ML estimates for possibly hypothetical materials:

1. tin in copper at 400 K: ML-r2SCAN meta-GGA free energy of segregation to grain boundaries -0.63 eV
2. P60Si20N15Cu5 glass: ML-r2SCAN meta-GGA (remark: a learned potential made the glass) density 3.19 g/cm³